Rough figures, taken from calculations and perturbed at random

| compound | symmetry | case | theory | remark | result |
|---|---|---|---|---|---|
| CuAu-I ordered InGaAs2 | P-4m2 | Zn substituting for Ga as a nearest neighbour of a single Ga vacancy, an ordered alloy | approximate HSE06 | Zn_Ga–v_Ga(-1) can rearrange into a lower defect; Zn_Ga–v_Ga(-2) is lower with its parts further apart; the host may rearrange around Zn_Ga–v_Ga(-2); Zn_Ga–v_Ga can rearrange into a lower defect | position of the -1/-2 level above the VBM 0.14 eV |
| polar orthorhombic HfO2 | - | single F atom replacing O and Si at a site normally held by Hf on neighbouring sites | approximate HSE06 | some electrons of F_O–Si_Hf(-2) may be the host's own | transition level below conduction band (-1/-2) 0.6 eV |
| rock-salt MgO | - | N_O substitution beside substitutional Ga on the Mg sublattice | approximate HSE06 | - | binding energy associated with Ga_Mg(+1) + N_O(-1) → Ga_Mg–N_O(0) 0.85 eV |
| diamond | - | C at an interstitial site with B occupying one C site as its nearest neighbour | approximate HSE06 | - | transition level above valence band (0/-1) 2.37 eV |
| diamond cubic Si | Fd-3m | 1NN complex of Sn at a site normally held by Si with an extra Si atom between lattice sites | approximate HSE06 | - | stabilization energy of the pair in Sn_Si(0) + Si_i(+2) → Sn_Si–Si_i(+2) 0.21 eV |
| zinc-blende InP | F-43m | C on P's site next to interstitial H | approximate HSE06 | - | binding energy when E_F lies at the valence band's top 1.45 eV |
| α-quartz SiO2 | - | complex of B at a Si site and Hf at a Si site | approximate HSE06 | - | Fermi-level-dependent binding energy at the conduction band's bottom 0.06 eV |
| Al | Fm-3m | Si_Al-V_Al pair, fcc | approximate r2SCAN | - | migration enthalpy (in all three dimensions) 0.62 eV |